Machine-learning estimates for real and hypothetical materials (not calculations)

Task: estimate the ML-r²SCAN+rVV10 shifted to the HSE06 gap result for C8H22I6N2 (space group P-1).
Answer: direct-transition absorption onset at α = 1 × 10⁴ cm⁻¹ 2.22 eV

Q: What does ML-r²SCAN+U shifted to the HSE06 gap give for AlSb2O7 (space group C2/c)?
A: The direct-transition absorption onset at α = 1 × 10⁴ cm⁻¹ is 2.11 eV.

Q: What does ML-r²SCAN+rVV10 shifted to the HSE06 gap give for PtSb2S6 (space group R3)?
A: The direct-transition absorption onset at α = 1 × 10⁴ cm⁻¹ is 1.24 eV.

Task: estimate the ML-r²SCAN+U shifted to the HSE06 gap result for TeAuF5 (space group C2/c).
Answer: direct-transition absorption onset at α = 1 × 10⁴ cm⁻¹ 2.98 eV